Au6La2Sr [P6/mmm, #191] was studied in ML-DFT-r2SCAN, where its (ρλ)_max (worst transport axis) equals 19.2 ×10⁻¹⁶ Ω m². Within ML-r²SCAN shifted to the HSE06 gap, NbRbNa6O6 [R-3m, #166] is found to have a birefringence at 589 nm of 0.0222. AlMnW [I4mm, #107] was studied in ML-DFT-r2SCAN, where its E_coh equals 4.95 eV/atom. Pd2Mg3Ba2 [C2/m, #12] was studied in ML-DFT-r2SCAN, where its L* value equals 80.1.